Machine-learning estimates, not calculations

[estimated HSE06] anatase TiO2, first-neighbour pair formed by a single Li interstitial and Cl occupying one O site (remark: shallow levels aren't counted): +4/+2 ionization level above the VBM = 1.06 eV